Calculated results with some random noise added

We ran approximate DFT-HSE06 on C on As's site next to a vacancy of Ga in zinc-blende GaAs (space group F-43m) (remark: C_As–v_Ga can rearrange into a lower defect; v_Ga can rearrange into a lower defect) and found that its binding energy (positive if they attract) (C_As(-1) + v_Ga(-1) → C_As–v_Ga(-2)) is -0.26 eV.